Values estimated by a neural network for real and hypothetical materials (not first-principles results):

[an ML model of a dielectric-dependent hybrid+SOC] β-(InₓGa₁₋ₓ)₂O₃ (x = 0.125)/β-AlGaO₃ heterostructure grown on β-Ga₂O₃(2̄01) (remark: this method failed a lab check): valence band offset ΔEv (positive if lower in β-AlGaO₃) = 0.31 eV
[ML-DFT-r2SCAN] amorphous Ti85N15 (remark: a learned potential made the glass; the modulus is about 15% above a fully relaxed glass's): elastic modulus = 124 GPa
[ML-DFT-r2SCAN] Ni₅Zn₂Sn (Pbam, no. 55): formation energy from the elements = -0.17 eV atom⁻¹
[ML-r²SCAN+rVV10] Y₂CClF (P321, no. 150), (101̄0) surface plane: VBM depth below vacuum = 4.00 eV
[ML-r²SCAN with HSE06 band edges] Li₂CaGeO₄ (I4̄2m, no. 121), La-on-Ca substitution (LaCa), growth conditions giving the lowest defect formation energy (remark: further charges may be stable): defect formation energy at mid-gap = -0.28 eV
[ML-r²SCAN+rVV10] C₈H₁₄O₁₀ (P2₁/c, no. 14): effective mass of a hole (m*h) = 9.8 m0
[ML-DFT-HSE06] In₇H₂O₇Cl₅ (C2/m, no. 12): predicted electronic band gap = 2.91 eV
[ML-r²SCAN and r²SCAN+rVV10] MgTl₂Te₄ (I4̄, no. 82): εs = 15.7